# Approximate values from a learned model for materials that may not exist

Compound; Symmetry; Case; Functional; Remark; Result
monoclinic PtNa₂O₃(131); C2/m; from the bulk band edges; ML-HSE06 hybrid DFT; -; ionization potential 5.20 eV
c-BN(001)/LaPd₃ interface; -; -; ML-r²SCAN with HSE06 band edges; this method failed a lab check; Schottky barrier Φn 3.78 eV
monoclinic VTi₇Si₈O₂₈; C2; -; ML-r²SCAN+U+rVV10; -; estimated band-gap energy 0.99 eV
RbBSe3; P21/c; interstitial H; ML-r²SCAN+rVV10 with HSE06 band edges; further charges may be stable; acceptor ionization energy (0/-) 0.86 eV
AlSb3(PO4)6; R3; -; ML-r2SCAN meta-GGA; -; estimated band-gap energy 3.94 eV
Y(0001)–Ti-ended PbTiO₃(100) interface; -; -; ML-r²SCAN+rVV10; this method failed a lab check; interfacial work of separation 2.99 J m-2
monoclinic TaCr₃Se₆; P2/m; -; ML-r²SCAN+rVV10; -; E_form -0.82 eV atom⁻¹
monoclinic Mg₂Si₂As₃N; C2; -; ML-HSE06 hybrid DFT; -; ε_inf 7.89
rhombohedral Er₄Ac₁₂Sr₉Ra₃O₃₆; R32; -; ML-r²SCANh; 4f levels left out; estimated band-gap energy 4.13 eV
amorphous 44.6TiO₂–41.1SiO₂–14.3Y₂O₃ (mol%); -; -; an ML model of a learned potential; -; mass density 3.79 g/cm³
Sc3RhS6; R-3; at 300 K; ML-r²SCAN+rVV10; -; lattice contribution to thermal conductivity in the isotopically pure limit 6.7 W m⁻¹ K⁻¹
tetragonal In₂La₂SrO₇; P4₂/mnm; at T = 300 K; ML-r2SCAN meta-GGA; -; lattice contribution to thermal conductivity in the isotopically pure limit 2.15 W m⁻¹ K⁻¹